Machine-learning estimates, not calculations

According to ML-estimated HSE06 hybrid DFT, the silver–vacancy pair moving on the silicon sublattice in diamond-cubic Si [No. 227] (singly negative) has a migration barrier of 1.79 eV. At the estimated HSE06 hybrid DFT level, the germanium–copper complex (Ge(C)–Cu(i)) in cubic diamond (C) shows a binding energy (positive if they attract) (Ge_C(0) + Cu_i(-1) → Ge_C–Cu_i(-1)) of 0.49 eV. At the ML-estimated HSE06 hybrid DFT level, the copper–vacancy complex (CuZr–VZr) in monoclinic ZrO2 [No. 14] (remark: shallow levels aren't counted) shows a transition level above valence band (0/-1) of 0.91 eV. At the surrogate HSE06 hybrid DFT level, Hf on Ga's site next to a vacancy of N in wurtzite GaN [P63mc] shows a binding energy (positive if they attract) (between neutral defects) of 1.17 eV. At the ML-HSE06 hybrid DFT level, Te on O's site next to Y on Hf's site in HfO2 [Pca21] (remark: shallow levels aren't counted) shows a transition level above valence band (+7/+5) of 0.61 eV. According to ML-estimated HSE06 hybrid DFT, the fluorine–niobium complex (FO–NbSc) in cubic Sc2O3 [No. 206] (remark: shallow levels aren't counted) has a transition level above valence band (+2/+1) of 3.85 eV. At the ML-HSE06 hybrid DFT level, a defect pair of hydrogen at an interstitial site and vanadium at an interstitial site in corundum (Al2O3) shows a binding energy (positive if they attract) (between neutral defects) of 3.2 eV. At the ML-HSE06 hybrid DFT level, a Si dopant on an O site neighboring a B dopant on a Zn site in IGZO [No. 10] (atomically ordered alloy) shows a binding energy (positive if they attract) (Fermi level at the valence band's top) of 0.12 eV.